Estimated by a model fitted to DFT

Within ML-estimated r2SCAN+rVV10, an orthorhombic Ni2Ge(101)/hexagonal Cd(0001) junction is found to have an ideal work of separation (W_sep) of 1.8 J m-2. Ibam SiSe2(010) on P213 ZrOS(100) was studied in ML-estimated r2SCAN+rVV10, where its ideal work of separation (W_sep) equals 0.69 J m-2. a tetragonal Mo3B2(110)/tetragonal V8N(110) junction was studied in ML-estimated r2SCAN+rVV10, where its ideal work of separation (W_sep) equals 6.28 J m-2. Pm-3n W(100) on P63/m Nb3Se4(11-20) was studied in ML-estimated r2SCAN+rVV10, where its ideal work of separation (W_sep) equals 2.25 J m-2. Within ML-estimated r2SCAN+rVV10, Ni(111) on Li3PO4(110) (lithiophosphate structure) (remark: this method failed a lab check: a work of adhesion's change between two substrates) is found to have a separation work of 0.65 J m-2. a cubic ScPd3(110)/trigonal Ag2F(10-10) junction was studied in ML-estimated r2SCAN+rVV10, where its ideal work of separation (W_sep) equals 2.94 J m-2. Within ML-estimated r2SCAN+rVV10, an orthorhombic Nb5B6(010)/orthorhombic YSi(010) junction is found to have an ideal work of separation (W_sep) of 2.38 J m-2. a cubic BaNbO3(110)/orthorhombic YSi(010) junction was studied in ML-estimated r2SCAN+rVV10, where its ideal work of separation (W_sep) equals 1.53 J m-2. a rhombohedral KErTe2(10-14)/hexagonal CaP(10-10) junction was studied in ML-estimated r2SCAN+rVV10, where its ideal work of separation (W_sep) equals 0.93 J m-2. Within ML-estimated r2SCAN+rVV10, P42/mnm RuO2(101) on I4/mcm V5Si3(101) is found to have an ideal work of separation (W_sep) of 4.44 J m-2. Re(0001) on TiSi-ended Ti5Si3(0001) (Mn5Si3 structure) was studied in ML-estimated r2SCAN+rVV10 (remark: this method has passed no lab check, and failed one on pairs that react), where its separation work equals 4.88 J m-2. an orthorhombic Ba2PdF6(100)/orthorhombic RuAs2(101) junction was studied in ML-estimated r2SCAN+rVV10, where its ideal work of separation (W_sep) equals 0.91 J m-2. Within ML-estimated r2SCAN+rVV10, a cubic CaSe(100)/tetragonal PrOBr(001) junction is found to have an ideal work of separation (W_sep) of 0.52 J m-2. a rhombohedral NaHF2(01-12)/chalcopyrite CuAlTe2(110) junction was studied in ML-estimated r2SCAN+rVV10, where its ideal work of separation (W_sep) equals 0.4 J m-2. Within ML-estimated r2SCAN+rVV10, a monoclinic NbSe3(001)/B20 PdGa(100) junction is found to have an ideal work of separation (W_sep) of 0.96 J m-2. Within ML-estimated r2SCAN+rVV10, I4/mmm HfH2(101) on Cmc21 WP2(010) is found to have an ideal work of separation (W_sep) of 2.25 J m-2.